Machine-learning estimates, not calculations

- GeS (100)/Sb₂Te₃ (0001) stack: ML-predicted r²SCAN+rVV10 work of separation 0.32 J/m²
- PrHg (100)/LaRh₂ (100) stack: ML-predicted r²SCAN+rVV10 work of separation 3.44 J/m²
- VB (010)/MgSb₂O₆ (100) stack: ML-predicted r²SCAN+rVV10 (remark: this method failed a lab check: work of separation) work of separation 3.98 J/m²
- P21/m HfSe3(001) on I41/a AgTcO4(001): ML-predicted r²SCAN+rVV10 work of separation 0.32 J/m²
- KNO₃ (112̄0)/SrBi₂Ta₂O₉ (100) stack: ML-predicted r²SCAN+rVV10 work of separation 0.6 J/m²
- Ba₂NF (101̄4)/SrHCl (001) stack: ML-predicted r²SCAN+rVV10 work of separation 0.39 J/m²
- Fm-3m LiF(100) on Imma Zn2SnO4(001) [spinel (100)]: ML-predicted r²SCAN+rVV10 work of separation 0.71 J/m²
- Ni₃Sn₄ (001)/Ti₈C₅ (011̄2) stack: ML-predicted r²SCAN+rVV10 work of separation 2.39 J/m²
- LaTe (100)/Ni₃P (110) stack: ML-predicted r²SCAN+rVV10 work of separation 1.9 J/m²
- VP (101̄0)/PtS₂ (0001) stack: ML-predicted r²SCAN+rVV10 (remark: this method failed a lab check: work of separation) work of separation 0.46 J/m²
- YZn (100)/AgYTe₂ (100) stack: ML-predicted r²SCAN+rVV10 (remark: this method failed a lab check: work of separation) work of separation 1.79 J/m²
- In (001)/Zn (0001) stack: ML-predicted r²SCAN+rVV10 work of separation 0.99 J/m²
- IrO₂ (110)/LaCuO₂ (011̄2) stack: ML-predicted r²SCAN+rVV10 (remark: this method failed a lab check: work of separation) work of separation 2.19 J/m²
- LaGa₂ (101̄2)/Ba₃TiS₅ (001) stack: ML-predicted r²SCAN+rVV10 (remark: this method failed a lab check: work of separation) work of separation 1.51 J/m²
- VIr₃ (110)/ZnSiAs₂ (100) stack: ML-predicted r²SCAN+rVV10 (remark: this method failed a lab check: work of separation) work of separation 3.13 J/m²
- ThOTe (001)/rhombohedral LaAlO₃ (011̄2) stack: ML-predicted r²SCAN+rVV10 work of separation 0.34 J/m²
- Ti (0001)/LuMg (111) stack: ML-predicted r²SCAN+rVV10 work of separation 2.82 J/m²
- Cmcm TiSi2(010) on Pnnm Zr2Se(010): ML-predicted r²SCAN+rVV10 work of separation 3.18 J/m²
- YAg (110)/CaMg₂As₂ (0001) stack: ML-predicted r²SCAN+rVV10 (remark: this method failed a lab check: work of separation) work of separation 1.34 J/m²
- Im-3m W(100) on Pm-3m MgPd(100): ML-predicted r²SCAN+rVV10 work of separation 5.15 J/m²
- GdTaO₄ (001)/AlN (112̄0) stack: ML-predicted r²SCAN+rVV10 work of separation 2.88 J/m²
- CaCN₂ (112̄0)/NdCuS₂ (001) stack: ML-predicted r²SCAN+rVV10 work of separation 0.71 J/m²
- Pm-3m NiAl(110) on Imma BaPbO3(121): ML-predicted r²SCAN+rVV10 (remark: this method failed a lab check: work of separation) work of separation 3.16 J/m²
- Ru (101̄0)/Pd₇Se₂ (101̄) stack: ML-predicted r²SCAN+rVV10 work of separation 3.78 J/m²